Within ML-r²SCAN with HSE06 band edges, Mg incorporated on the Br sublattice in monoclinic CaBrTeS in P2_1/c (in the growth that favours it most) (remark: further charges may be stable) is found to have a formation energy (EF = Eg/2) of 2.51 eV.
Within ML-r²SCAN with HSE06 band edges, interstitial Mg in Mg3BeSe4 in P-43m (in the growth that favours it most) (remark: further charges may be stable) is found to have a formation energy (EF = Eg/2) of 1.17 eV.